Neural-network predictions for materials that may not exist (not calculations)

- Ba5Co5O13F in Cc, (110) surface: ML-r2SCAN+U E_vac − E_VBM 4.14 eV